Surrogate-model predictions

| Compound | Theory | Remark | Ideal work of separation (W$_{sep}$) [J m⁻²] |
|---|---|---|---|
| Nb (110) on In$_2$Si$_2$O$_7$ (110) | ML-r2SCAN+rVV10 | this method failed a lab check: work of separation | 2.81 |
| Ni$_3$Si (100) on LaSn$_3$ (100) | ML-r2SCAN+rVV10 | - | 3.59 |